Properties predicted by machine learning for real and hypothetical materials (not simulated directly).

compound & space group & case & functional & remark & result \\
\hline
NbYN2 & P63/mmc & - & ML-PBEsol & - & G 171 GPa \\
HoAs(100) [Fm-3m]/CaTe(100) [Fm-3m] Schottky contact & - & - & ML-r2SCAN+rVV10 with HSE06 band edges & this method failed a lab check; 4f levels left out & n-type Schottky barrier 1.19 eV \\
Ca3La3(AlO3)5 & P63mc & - & ML-r2SCAN & - & ε$_s$ 17.2 \\
RbScO$_2$ & P2$_1$/c & 300 K & ML-r2SCAN+U & - & monoisotopic lattice thermal conductivity 2.00 W/(m K) \\